ML estimates for materials that may not exist (not first-principles results)

Task: estimate the ML-r2SCAN meta-GGA result for NbLi2N2 (R-3m).
Answer: plasma frequency 4.5 eV